{"formula": "Ba2GaAl3", "sg": "Fmmm", "case": "(010) surface", "xc": "ML-RPBE", "ΔE_N (RPBE) [eV]": -0.62}
{"formula": "orthorhombic CuPtHfS2(0 1 0)", "sg": "Cmc21", "xc": "an ML model of the study of adsorption in HSE06 (starting from r2SCAN+rVV10's structures)", "HSE06 adsorption energy of CO [eV]": -0.68}
{"formula": "tetragonal La5NSe4(1 0 3)", "sg": "I4/mmm", "xc": "an ML model of the study of adsorption in HSE06 (starting from r2SCAN's structures)", "Ead of H using HSE06 [eV]": -0.65}
{"formula": "orthorhombic Mg3Rh2Ge3(0 1 0)", "sg": "Cmcm", "xc": "an ML model of the study of adsorption in HSE06 (starting from r2SCAN's structures)", "Ead of O using HSE06 [eV]": -0.50}
{"formula": "triclinic Nb5Ge4(0 1 0)", "sg": "P1", "xc": "an ML model of the study of adsorption in HSE06 (starting from r2SCAN's structures)", "HSE06 adsorption energy of H2O [eV]": -0.85}
{"formula": "tetragonal V2AlSb3(1 0 2)", "sg": "P-4m2", "xc": "ML-DFT-r2SCAN", "CO adsorption energy (r2SCAN) [eV]": -1.76}
{"formula": "VAl3B8", "sg": "P6/mmm", "case": "(10-11) surface", "xc": "ML-RPBE", "ΔE_H (RPBE) [eV]": -0.54}
{"formula": "Re4Ir9Pt3", "sg": "R3", "case": "(20-25) surface", "xc": "ML-RPBE", "ΔE_H (RPBE) [eV]": -0.46}
{"formula": "cubic GeN(3 1 1)", "sg": "Fm-3m", "xc": "ML-DFT-r2SCAN", "CO adsorption energy (r2SCAN) [eV]": -0.60}
{"formula": "Cd7HgTe6S2", "sg": "R3m", "case": "(01-15) surface", "xc": "an ML model of the study of adsorption in HSE06 (starting from r2SCAN+rVV10's structures)", "HSE06 adsorption energy of CO [eV]": -0.18}
{"formula": "cubic TiMnFeAl(1 1 0)", "sg": "F-43m", "xc": "ML-DFT-r2SCAN", "NH3 adsorption energy (r2SCAN) [eV]": -1.12}
{"formula": "cubic Ti8Ta17W7(1 1 0)", "sg": "Fm-3m", "xc": "ML-RPBE", "ΔE_H (RPBE) [eV]": -0.93}
{"formula": "Mo3Co2AsN", "sg": "Fd-3m", "case": "(310) surface", "xc": "ML-RPBE", "ΔE_N (RPBE) [eV]": -1.15}
{"formula": "monoclinic Rh5CuIn6(1 1 0)", "sg": "P2/m", "xc": "an ML model of the study of adsorption in HSE06+D4 (starting from r2SCAN's structures)", "E_ads of HCOO (HSE06+D4) [eV]": -1.49}
{"formula": "AgRhSnS3", "sg": "Cmcm", "case": "(130) surface", "xc": "ML-DFT-r2SCAN", "OH adsorption energy (r2SCAN) [eV]": 0.21}
{"formula": "orthorhombic TaMnSi2(0 1 0)", "sg": "Immm", "xc": "ML-DFT-r2SCAN", "H2O adsorption energy (r2SCAN) [eV]": -0.86}
{"formula": "InAl2Sb3", "sg": "Pmn21", "case": "(120) surface", "xc": "ML-RPBE", "ΔE_S (RPBE) [eV]": -0.29}
{"formula": "trigonal ordered BaMg0.5Zn1.5P2(02-21)", "sg": "P-3m1", "xc": "ML-RPBE", "ΔE_H (RPBE) [eV]": 0.46}
{"formula": "monoclinic FeCo7As8(0 2 1)", "sg": "Cm", "xc": "an ML model of the study of adsorption in HSE06 (starting from r2SCAN's structures)", "Ead of O using HSE06 [eV]": 0.94}
{"formula": "orthorhombic Ta2W15In2Sb(0 2 1)", "sg": "Pmm2", "xc": "ML-RPBE", "RPBE adsorption energy of HCOO [eV]": -2.30}
{"formula": "trigonal titanium disulfide(0001)", "sg": "P-3m1", "xc": "ML-DFT-r2SCAN", "H adsorption energy (r2SCAN) [eV]": 0.37}
{"formula": "trigonal Al7Pb13Zr4Te8(0001)", "sg": "P3m1", "xc": "an ML model of the study of adsorption in HSE06+D4 (starting from r2SCAN's structures)", "S adsorption energy (HSE06+D4) [eV]": -0.24}
{"formula": "V7Ni", "sg": "Im-3m", "case": "(310) surface", "xc": "ML-RPBE", "ΔE_H (RPBE) [eV]": -0.82}
{"formula": "orthorhombic ZrW2C(0 1 0)", "sg": "Cmcm", "xc": "ML-RPBE", "RPBE adsorption energy of CO [eV]": -2.16}
{"formula": "hexagonal V2InC(10-10)", "sg": "P63/mmc", "xc": "ML-RPBE", "RPBE adsorption energy of OH [eV]": -0.80}
{"formula": "cubic Nb2Co21C6(3 3 1)", "sg": "Fm-3m", "xc": "ML-RPBE", "ΔE_O (RPBE) [eV]": -1.00}
{"formula": "Zr3TiMn8", "sg": "R3m", "case": "(0001) surface", "xc": "an ML model of the study of adsorption in HSE06+D4 (starting from r2SCAN's structures)", "H adsorption energy (HSE06+D4) [eV]": -1.00}
{"formula": "tetragonal V2InSi3(1 1 1)", "sg": "P4mm", "xc": "an ML model of the study of adsorption in HSE06 (starting from r2SCAN's structures)", "Ead of H using HSE06 [eV]": -0.53}
{"formula": "monoclinic Zr4AsSi5(1 0 0)", "sg": "C2/m", "xc": "an ML model of the study of adsorption in HSE06 (starting from r2SCAN's structures)", "Ead of H using HSE06 [eV]": -0.35}
{"formula": "orthorhombic Y3TaO7(1 3 2)", "sg": "Cmcm", "xc": "ML-DFT-r2SCAN", "NH3 adsorption energy (r2SCAN) [eV]": -1.23}
{"formula": "orthorhombic CaFe2Ga5(0 1 0)", "sg": "Immm", "xc": "an ML model of the study of adsorption in HSE06+D4 (starting from r2SCAN's structures)", "H adsorption energy (HSE06+D4) [eV]": -0.61}
{"formula": "HfSnSi", "sg": "C2/c", "case": "(11-1) surface", "xc": "ML-DFT-r2SCAN", "N adsorption energy (r2SCAN) [eV]": -1.07}